Neural-network predictions for real and hypothetical materials (not first-principles results).

Calculations on the neutral point defect V_Ca in calcium pyrotantalate (space group Cmcm) (Ca-rich conditions) with ML-r²SCAN yield an E_form of 10.00 eV.

Calculations on the neutral point defect V_O in Bi2O4Sr (space group Pnma) (O-rich conditions) with ML-r²SCAN yield an E_form of 3.40 eV.

Calculations on a neutral In vacancy in Cs4MgIn2As4 (space group Pccm) (In-rich) with ML-r2SCAN+rVV10 yield an E_form of 2.69 eV.

Calculations on the neutral point defect V_N in LaN4NbSr2 (space group Pmn2_1) (N-rich conditions) with ML-r²SCAN yield an E_form of 3.40 eV.

With ML-r²SCAN, we obtain for the neutral point defect V_Sb in Sb3Zn (space group Pmmn) (Sb-rich conditions) an E_form of 0.65 eV.

With ML-r²SCAN, we obtain for the neutral point defect V_B in B5Fe4Li2 (space group Fmmm) (B-rich conditions) an E_form of 1.35 eV.

With ML-r2SCAN+rVV10, we obtain for the neutral point defect V_Se in AlCdNSe (space group R3m) (Se-rich conditions) an E_form of 1.57 eV.

With ML-r2SCAN+rVV10, we obtain for the neutral point defect V_Te in RbTe (space group C2/m) (Te-rich conditions) an E_form of 0.79 eV.

Calculations on a neutral Ir vacancy in Ir2Pd3 (space group R-3m) (Ir-rich) with ML-r²SCAN yield an E_form of 1.26 eV.

Calculations on the neutral point defect V_Ba in Ba3OPt (space group Pm-3m) (Ba-rich conditions) with ML-r²SCAN yield an E_form of 0.92 eV.

With ML-r²SCAN, we obtain for the neutral point defect V_Pt in Ni5Pt (space group Cmmm) (Pt-rich conditions) an E_form of 2.31 eV.

With ML-r²SCAN, we obtain for the neutral point defect V_Ni in NdNiSi (space group Pnma) (Ni-rich conditions) an E_form of 1.31 eV.